Machine-learning estimates, not calculations

{"compound": "alpha-Al₂O₃", "space_group": "R-3c", "system": "Sn_Al–Li_Al pair", "method": "ML-estimated hybrid DFT (HSE06)", "complex binding energy ((Li_Al–Sn_Al)• from Li_Al× + Sn_Al•, positive = bound) [eV]": 0.45}
{"compound": "4H-SiC", "space_group": "P6₃mc", "system": "Sc_Si–Hf_C pair", "method": "ML-hybrid DFT (HSE06)", "complex binding energy ((Hf_C–Sc_Si)′ from Hf_C× + Sc_Si′, positive = bound) [eV]": 0.25}
{"compound": "HfO₂", "space_group": "Pca2₁", "system": "N_O–I_O pair", "method": "ML-estimated hybrid DFT (HSE06)", "complex binding energy (neutral pair from neutral constituents, positive = bound) [eV]": 3.79}
{"compound": "α-quartz SiO₂", "space_group": "P3₂21", "system": "Hᵢ–Ga_O pair", "method": "estimated hybrid DFT (HSE06)", "complex binding energy (neutral pair from neutral constituents, positive = bound) [eV]": 4.53}